Surrogate-model predictions

When a nearest-neighbor pair of a Cr atom at an interstitial site and a Sn_In substitution in zinc-blende InP in F-43m is calculated with estimated HSE06, the fixed-charge binding energy (q = +3) is -0.69 eV. When the Fe_i-Li_i pair in α-quartz SiO2 is calculated with surrogate HSE06 (remark: shallow levels aren't counted), the ε(+2/+1) referenced to the valence band edge is 3.08 eV.